Properties predicted by machine learning for known or invented materials:

| Compound | Method | Remark | Result |
|---|---|---|---|
| amorphous TeO$_2$-MgO-TiO$_2$ (molar ratio 61:33:6) | ML-r²SCAN | a learned potential made the glass | predicted band gap (tail states included) 2.55 eV |
| amorphous Si47Sc45Mg8 oxynitride with 21% N | ML-r²SCAN | a learned potential made the glass | predicted band gap (tail states included) 3.34 eV |
| amorphous Ga$_{10}$S$_{90}$ | ML-r²SCAN+D3 | a learned potential made the glass | predicted energy gap excluding band tails 1.94 eV |
| amorphous Sc$_2$O$_3$-Al$_2$O$_3$-SiO$_2$ (molar ratio 50.4:17.6:31.9) | ML-HSE | a learned potential made the glass | predicted band gap (tail states included) 5.37 eV |
| amorphous Si$_{0.87}$La$_{0.13}$O$_{1.07}$N$_{0.58}$ | ML-r²SCAN | a learned potential made the glass | predicted band gap (tail states included) 3.34 eV |
| amorphous SiO$_2$/Y$_2$O$_3$/Sc$_2$O$_3$-doped Al$_2$O$_3$ (11.3 mol% SiO$_2$, 7.5 mol% Y$_2$O$_3$ and 4.7 mol% Sc$_2$O$_3$) | ML-HSE | a learned potential made the glass | predicted band gap (tail states included) 5.34 eV |
| amorphous La76As16Y8 oxide | ML-r²SCAN | a learned potential made the glass | predicted band gap (tail states included) 3.73 eV |
| amorphous SiO$_2$-Al$_2$O$_3$-Ta$_2$O$_5$ (molar ratio 78:13.4:8.5) | ML-r²SCAN | a learned potential made the glass | predicted band gap (tail states included) 3.88 eV |
| amorphous Si23Ga11Sb14Se52 | ML-HSE | a learned potential made the glass | predicted energy gap excluding band tails 2.11 eV |
| amorphous Se$_{40}$Sb$_{25}$Te$_{21}$Ge$_{14}$ | ML-r²SCAN+D3 | a learned potential made the glass | predicted energy gap excluding band tails 1.36 eV |
| amorphous SiO$_2$-La$_2$O$_3$-Y$_2$O$_3$ (molar ratio 76.5:16:7.4) | ML-r²SCAN | a learned potential made the glass | predicted band gap (tail states included) 4.58 eV |
| amorphous SiO$_2$-MgO-Sc$_2$O$_3$-La$_2$O$_3$ (molar ratio 70:18.9:6.1:5) | ML-HSE | a learned potential made the glass | predicted band gap (tail states included) 5.67 eV |
| amorphous Si$_{0.83}$La$_{0.17}$O$_{1.42}$N$_{0.33}$ | ML-HSE | a learned potential made the glass | predicted band gap (tail states included) 4.71 eV |
| amorphous SiO$_2$-SrO-Al$_2$O$_3$ (molar ratio 64.2:32.1:3.6) | ML-r²SCAN | a learned potential made the glass | predicted band gap (tail states included) 4.35 eV |
| amorphous SiO$_2$-MgO-TiO$_2$ (molar ratio 56:41:3) | ML-r²SCAN | a learned potential made the glass | predicted band gap (tail states included) 3.54 eV |
| amorphous Te$_{88}$Ge$_{12}$ | ML-r²SCAN+D3 | a learned potential made the glass | predicted energy gap excluding band tails 0.89 eV |
| amorphous Si$_{0.82}$Ti$_{0.18}$O$_{1.66}$N$_{0.23}$ | ML-r²SCAN | a learned potential made the glass | predicted band gap (tail states included) 2.44 eV |
| amorphous Cu89La11 oxide | ML-HSE | a learned potential made the glass | predicted band gap (tail states included) 3.68 eV |
| amorphous Sc$_2$O$_3$-SiO$_2$-La$_2$O$_3$ (molar ratio 42.1:41.3:16.7) | ML-r²SCAN | a learned potential made the glass | predicted band gap (tail states included) 4.27 eV |
| amorphous Si$_{0.52}$Al$_{0.48}$O$_{1.32}$N$_{0.29}$ | ML-HSE | a learned potential made the glass | predicted band gap (tail states included) 4.69 eV |
| amorphous Se$_{81}$Sb$_{10}$Ge$_7$Ga$_2$ | ML-r²SCAN+D3 | a learned potential made the glass | predicted energy gap excluding band tails 1.40 eV |
| amorphous Al$_2$O$_3$-SrO-SiO$_2$-Y$_2$O$_3$ (molar ratio 35:37.1:20:7.9) | ML-HSE | a learned potential made the glass | predicted band gap (tail states included) 5.14 eV |
| amorphous La$_2$O$_3$-Al$_2$O$_3$-SiO$_2$-Ta$_2$O$_5$ (molar ratio 48.7:20:26.1:5.2) | ML-r²SCAN | a learned potential made the glass | predicted band gap (tail states included) 4.26 eV |
| amorphous S$_{40}$Ge$_{34}$Ga$_{16}$Si$_{10}$ | ML-r²SCAN+D3 | a learned potential made the glass | predicted energy gap excluding band tails 1.57 eV |
| amorphous Si$_{0.56}$Al$_{0.32}$Y$_{0.12}$O$_{0.97}$N$_{0.54}$ | ML-HSE | a learned potential made the glass | predicted band gap (tail states included) 4.45 eV |
| amorphous SrO/MgO-doped SiO$_2$ (12 mol% SrO and 10 mol% MgO) | ML-HSE | a learned potential made the glass | predicted band gap (tail states included) 5.53 eV |
| amorphous As$_{32}$Te$_{29}$Ge$_{15}$Si$_{12}$Se$_{12}$ | ML-r²SCAN+D3 | a learned potential made the glass | predicted energy gap excluding band tails 1.24 eV |
| amorphous Te$_{66}$Si$_{21}$Sb$_{13}$ | ML-r²SCAN+D3 | a learned potential made the glass | predicted energy gap excluding band tails 1.22 eV |
| amorphous Ge$_{51}$S$_{22}$Te$_{17}$Ga$_{10}$ | ML-HSE | a learned potential made the glass | predicted energy gap excluding band tails 1.58 eV |
| amorphous Si89Ta11 oxynitride with 9% N | ML-HSE | a learned potential made the glass | predicted band gap (tail states included) 4.18 eV |
| amorphous Mg$_{0.42}$Te$_{0.39}$Al$_{0.19}$O$_{0.89}$N$_{0.4}$ | ML-r²SCAN | a learned potential made the glass | predicted band gap (tail states included) 2.21 eV |
| amorphous As$_{56}$S$_{44}$ | ML-HSE | a learned potential made the glass | predicted energy gap excluding band tails 2.30 eV |